Neural-network predictions for materials that may not exist:

Task: estimate the ML-r2SCAN meta-GGA result for a (20-21)-oriented surface of hexagonal Sc2ZnN (space group P6_3/mmc, No. 194).
Answer: surface energy σ 1.22 J/m^2

Q: What does ML-r²SCAN+rVV10 with HSE06 band edges give for a vacant Se site (VSe) in tetragonal AuScSnSe4 (space group I-4, No. 82) (in the growth that favours it most) (remark: further charges may be stable)?
A: The ΔHf (EF = E_VBM + Eg/2) is 1.64 eV.

Q: What does ML-r2SCAN meta-GGA give for a-SiO2/a-HfO2 (oxide layer: 50% Ba + 50% Po) (remark: a learned potential made the glass; this method failed a lab check; the HfO2 is largely crystalline)?
A: The ΔVt is -1.226 V.

Q: What does an ML model of a dielectric-dependent hybrid + spin-orbit coupling give for a NaTa0.25Nb0.75O3/CaZrO3 heterostructure on SrTiO3(001) (remark: this method failed a lab check)?
A: The Ec(second layer) - Ec(first layer) is 2.42 eV.

Q: What does ML-r²SCAN with HSE06's shift give for amorphous In67Zn19W9Sn5 oxide (remark: a learned potential made the glass; this method failed a lab check)?
A: The predicted band gap energy by the Tauc method is 2.64 eV.

Task: estimate the ML-r²SCAN with HSE06 band edges result for Ho on Th's site in Pb2ThTiO6 (space group P4mm) (in the growth that favours it most) (remark: further charges may be stable).
Answer: ΔHf (EF = E_VBM + Eg/2) 0.05 eV

Task: estimate the ML-r²SCAN with hybrid band edges result for amorphous Hf0.8Si0.2O1.22N0.52 on monolayer MoTe2 (remark: a learned potential made the glass; this method failed a lab check).
Answer: conduction band offset (barrier for electrons) 1.44 eV

Q: What does ML-r²SCAN+rVV10 give for monoclinic Ag3PS3 (space group C2/c, No. 15) (at 300 K)?
A: The isotope-pure lattice thermal conductivity (LTC) is 0.48 W m-1 K-1.

Q: What does ML-HSE06 + spin-orbit coupling give for an Al0.25Ga0.75As0.125P0.875/Al0.875Ga0.125P heterostructure on GaAs(110) (remark: this method failed a lab check)?
A: The Ec(second layer) - Ec(first layer) is -0.28 eV.

Task: estimate the ML-r²SCAN+rVV10 result for a-Hf0.64Mg0.36O0.656N0.656 (remark: a learned potential made the glass).
Answer: formation energy per atom (E_form) -2.47 eV atom⁻¹

Q: What does ML-HSE06 hybrid DFT give for LaYGeSe (space group R3m)?
A: The predicted band gap is 0.00 eV.

Task: estimate the ML-r2SCAN meta-GGA result for TiPdGe on Ge(111).
Answer: energy per unit interface area 0.84 J/m^2

Task: estimate the ML-r2SCAN meta-GGA result for hexagonal TmRhTl (space group P-62m, No. 189) (remark: 4f levels left out).
Answer: predicted band gap 0.00 eV

Task: estimate the ML-r²SCAN+rVV10 with HSE06 band edges result for the PtTe/SnSe monolayer junction (remark: this method failed a lab check).
Answer: φBn 1.23 eV

Task: estimate the ML-r2SCAN meta-GGA result for MgB9N (space group R-3m).
Answer: me* 0.42 m_e

Task: estimate the ML-r2SCAN meta-GGA result for Be2GeS4 (space group C2/m).
Answer: Tr(κL)/3 of the isotopically pure material at 300 K (BTE, r2SCAN functional) 5.2 W m-1 K-1